LaPoI (space group P3m1) by ML-r²SCAN+rVV10 shifted to the HSE06 gap => birefringence in the long-wavelength limit 0.163
LaSr₂NbN₄ (space group Pmn2₁) by ML-r²SCAN shifted to the HSE06 gap => birefringence in the long-wavelength limit 0.059
C₂₂H₂₂Nb₄NiO₄ (space group P-1) by ML-r²SCAN+rVV10 shifted to the HSE06 gap => birefringence in the long-wavelength limit 0.220
Na₂Ni₃F₈ (space group C2/m) by ML-r²SCAN+U shifted to the HSE06 gap => birefringence in the long-wavelength limit 0.0194
CaLa₂InF₁₀ (space group P1) by ML-r²SCAN shifted to the HSE06 gap => birefringence in the long-wavelength limit 0.041
CuB₄N₁₀H₁₀Br₂ (space group P-1) by ML-r²SCAN+rVV10 shifted to the HSE06 gap => birefringence in the long-wavelength limit 0.136
SrAuF₆ (space group R-3) by ML-r²SCAN+U shifted to the HSE06 gap => birefringence in the long-wavelength limit 0.067
K₂ScYbSb₂ (space group P-4m2) by ML-r²SCAN+rVV10 shifted to the HSE06 gap => birefringence in the long-wavelength limit 0.132
NaYCl4 (space group I41/a) by ML-r²SCAN+rVV10 shifted to the HSE06 gap => birefringence in the long-wavelength limit 0.0161
Cs₆SF₄ (space group Cmcm) by ML-r²SCAN+rVV10 shifted to the HSE06 gap => birefringence in the long-wavelength limit 0.032
Na₂SrF₄ (space group Cm) by ML-r²SCAN shifted to the HSE06 gap => birefringence in the long-wavelength limit 0.0058
K₃Br₂Cl (space group P-3m1) by ML-r²SCAN+rVV10 shifted to the HSE06 gap => birefringence in the long-wavelength limit 0.0015
Si₂GeSe₆ (space group C2/c) by ML-r²SCAN+rVV10 shifted to the HSE06 gap => birefringence in the long-wavelength limit 0.119
K₃YAc₂S₆ (space group C2/m) by ML-r²SCAN+rVV10 shifted to the HSE06 gap => birefringence in the long-wavelength limit 0.099
SrBiSe2F (space group P4/nmm) by ML-r²SCAN+rVV10 shifted to the HSE06 gap => birefringence in the long-wavelength limit 1.56
Ba2PH (space group P21/c) by ML-r²SCAN+rVV10 shifted to the HSE06 gap => birefringence in the long-wavelength limit 0.065
CdGaPO (space group R3m) by ML-r²SCAN shifted to the HSE06 gap => birefringence in the long-wavelength limit 0.186
Cu₂PbSnSe₂S₂ (space group Fmm2) by ML-r²SCAN shifted to the HSE06 gap => birefringence in the long-wavelength limit 0.190
PoH₄O₇P₂Pu (space group P-1) by ML-r²SCAN+rVV10 shifted to the HSE06 gap => birefringence in the long-wavelength limit 0.115
MnF₃ (space group C2/c) by ML-r²SCAN+U shifted to the HSE06 gap => birefringence in the long-wavelength limit 0.117
Gd₂NBr₃ (space group Pbcn) by ML-r²SCAN shifted to the HSE06 gap => birefringence in the long-wavelength limit 0.052
Na₂PbO₂ (space group Cm) by ML-r²SCAN shifted to the HSE06 gap => birefringence in the long-wavelength limit 0.077
AgInGeSe₄ (space group I-4) by ML-r²SCAN+rVV10 shifted to the HSE06 gap => birefringence in the long-wavelength limit 0.0219
K₃Eu(AsO₄)₂ (space group P2₁/m) by ML-r²SCAN shifted to the HSE06 gap => birefringence in the long-wavelength limit 0.031
Fr2NaAlF6 (space group P63/mmc) by ML-r²SCAN shifted to the HSE06 gap => birefringence in the long-wavelength limit 0.0022
MnPTe₃ (space group R-3) by ML-r²SCAN+rVV10 shifted to the HSE06 gap => birefringence in the long-wavelength limit 0.53
Ag₄Os₂OCl₁₀ (space group P-3c1) by ML-r²SCAN shifted to the HSE06 gap+SOC => birefringence in the long-wavelength limit 0.55
Ca₆NbV₂Co₃O₁₈ (space group P3m1) by ML-r²SCAN+U shifted to the HSE06 gap => birefringence in the long-wavelength limit 0.071
K₂PbS₂ (space group P2₁/c) by ML-r²SCAN+rVV10 shifted to the HSE06 gap => birefringence in the long-wavelength limit 0.104
K₂Rb₃ZrH₉ (space group R3m) by ML-r²SCAN shifted to the HSE06 gap => birefringence in the long-wavelength limit 0.0079
InV(SO₄)₂ (space group C2/m) by ML-r²SCAN+U shifted to the HSE06 gap => birefringence in the long-wavelength limit 0.058
MgMn₇GaF₂₁ (space group P3) by ML-r²SCAN+U shifted to the HSE06 gap => birefringence in the long-wavelength limit 0.074